Estimates for ideal, clean interfaces

Q: What does surrogate r2SCAN+rVV10 give for Na(111)/La₂O₂S(0001) (remark: this method failed a lab check: work of separation)?
A: The work of separation is 0.39 J/m².

Task: estimate the surrogate r2SCAN+rVV10 result for P63/mmc Ru(10-10) on I4/mcm TiSb2(101).
Answer: work of separation 3.57 J/m²

Q: What does surrogate r2SCAN+rVV10 give for Fm-3m ScSe(100) on F-43m GaAs(110) (remark: this method failed a lab check: work of separation)?
A: The work of separation is 1.01 J/m².

Task: estimate the surrogate r2SCAN+rVV10 result for Ag₂F(101̄0)/V(100).
Answer: work of separation 3.66 J/m²